Estimated by a model fitted to DFT

Compound & Method & Remark & Work of separation [J/m²] \\
\hline
tetragonal NbAs (001) on top of cubic ScSe (100) & ML-r2SCAN+rVV10 & - & 2.3 \\
P-6m2 TaN(10-11) on Pnma Mg2SiO4(100) & ML-r2SCAN+rVV10 & this method failed a lab check: work of separation & 1.6 \\
orthorhombic ScSi (001) on top of tetragonal Sr4P2O (001) & ML-r2SCAN+rVV10 & this method failed a lab check: work of separation & 1.2 \\
olivine-type BeAl2O4 (100) on top of tetragonal BaSrTi2O6 (110) [perovskite (100)] & ML-r2SCAN+rVV10 & - & 2 \\
cubic GaAs (111)B on top of orthorhombic OsP2 (010) & ML-r2SCAN+rVV10 & - & 1.5 \\
tetragonal Ta5Si3 (101) on top of face-centered cubic Au (111) & ML-r2SCAN+rVV10 & - & 3.2 \\
P63/mmc Zr(10-11) on P-3m1 La2O2Se(01-11) & ML-r2SCAN+rVV10 & this method failed a lab check: work of separation & 1.7 \\
α-Co2Si (001) on top of bcc Cs (110) & ML-r2SCAN+rVV10 & - & 1 \\